These calculated values have been blurred a little, so none is exact

| Compound | Symmetry | System | Method | Result |
|---|---|---|---|---|
| wurtzite GaN | P63mc | B on Ga's site next to B on Ga's site | approximate hybrid DFT (HSE06) | complex binding energy (positive if bound) for (B_Ga-B_Ga)⁺ formed from B_Ga⁰ + B_Ga⁺ 0.74 eV |
| monoclinic HfO2 | - | Y–vacancy complex (Y_Hf–V_O) | approximate hybrid DFT (HSE06) | complex binding energy (positive if bound) for (Y_Hf-V_O)⁰ formed from Y_Hf⁻ + V_O⁺ 0.43 eV |